Estimated by a model fitted to DFT

Compound & Space group & System & Method & Result \\
\hline
4H-silicon carbide & P63mc & N-Li pair (N_{i}–Li_{i}) & ML-predicted DFT-HSE06 & complex binding energy for neutral pair from neutral constituents (> 0 is attractive) 3.03 eV \\
rhombohedral yttrium oxyfluoride & R-3m & Si_{i} migration, rhombohedral, q = +2 & ML-DFT-r2SCAN & migration barrier 1.62 eV \\